Estimates for ideal, clean interfaces

[ML-predicted r2SCAN+rVV10] InBO3(10-11) on a Bi2MgO6(101) substrate: interface separation energy = 1.03 J m-2
[ML-predicted r2SCAN+rVV10] SrGa4(112) on a Ni(111) substrate: interface separation energy = 2.88 J m-2
[ML-predicted r2SCAN+rVV10] P6/mmm ScB2(11-20) on Cmcm HfGe2(010): interface separation energy = 3.11 J m-2
[ML-predicted r2SCAN+rVV10] Sc(0001)/Sr-terminated SrZrO3(101) (remark: this method failed a lab check: a work of adhesion's change between two substrates): work of interfacial separation per unit area = 1.45 J m-2
[ML-predicted r2SCAN+rVV10] Tb(10-11) on a TiSi(210) substrate: interface separation energy = 2.64 J m-2
[ML-predicted r2SCAN+rVV10] Na2HgO2(001) on a Sr2Si(100) substrate: interface separation energy = 0.8 J m-2
[ML-predicted r2SCAN+rVV10] I4/mmm La2BiO2(103) on R-3m Bi(0001): interface separation energy = 0.55 J m-2
[ML-predicted r2SCAN+rVV10] FePd(101) on a TmMg(100) substrate: interface separation energy = 3.2 J m-2
[ML-predicted r2SCAN+rVV10] SnSe(010) [Cmcm] on a CaIn2P2(10-10) substrate: interface separation energy = 0.52 J m-2
[ML-predicted r2SCAN+rVV10] Nb(110) on a ZrSe3(001) substrate (remark: this method failed a lab check: work of separation): interface separation energy = 3.19 J m-2
[ML-predicted r2SCAN+rVV10] V3Sb(110) on a PtSn(10-10) substrate: interface separation energy = 3.86 J m-2
[ML-predicted r2SCAN+rVV10] TeO3(01-12) on a CuInO2(11-20) substrate: interface separation energy = 1.64 J m-2
[ML-predicted r2SCAN+rVV10] K(110) on ZrO2(101) (tetragonal zirconia structure) (remark: this method failed a lab check: a work of adhesion's change between two substrates): work of interfacial separation per unit area = 0.59 J m-2
[ML-predicted r2SCAN+rVV10] Ti8C5(01-12) on a ScSb(100) substrate: interface separation energy = 2.29 J m-2
[ML-predicted r2SCAN+rVV10] Nb(111) on a Li3Sb(111) substrate (remark: this method failed a lab check: work of separation): interface separation energy = 1.81 J m-2
[ML-predicted r2SCAN+rVV10] TaN(10-10) [P-6m2] on a LaOF(001) substrate (remark: this method failed a lab check: work of separation): interface separation energy = 1.07 J m-2
[ML-predicted r2SCAN+rVV10] ScB2(10-11) on a BaSnO3(100) substrate (remark: this method failed a lab check: work of separation): interface separation energy = 2.56 J m-2
[ML-predicted r2SCAN+rVV10] YP(100) on a KZnF3(100) substrate (remark: this method failed a lab check: work of separation): interface separation energy = 1.24 J m-2
[ML-predicted r2SCAN+rVV10] ScAl3(110) on a Cu2SiS3(010) substrate (remark: this method failed a lab check: work of separation): interface separation energy = 1.63 J m-2
[ML-predicted r2SCAN+rVV10] Fe(110)/Sr-terminated SrHfO3(010) (remark: this method failed a lab check: a work of adhesion's change between two substrates): work of interfacial separation per unit area = 1.45 J m-2
[ML-predicted r2SCAN+rVV10] Co2FeAl(110) on a PtSn(10-10) substrate: interface separation energy = 2.71 J m-2
[ML-predicted r2SCAN+rVV10] Pm-3n Mo3Ge(110) on I222 Ag2BaSnSe4(001) (remark: this method failed a lab check: work of separation): interface separation energy = 2.63 J m-2
[ML-predicted r2SCAN+rVV10] Pm-3m PrMg(100) on Pnnm InS(100) (remark: this method failed a lab check: work of separation): interface separation energy = 2.9 J m-2
[ML-predicted r2SCAN+rVV10] Ni2B(211) on a TiAlN2(001) [rock salt (100)] substrate: interface separation energy = 3.02 J m-2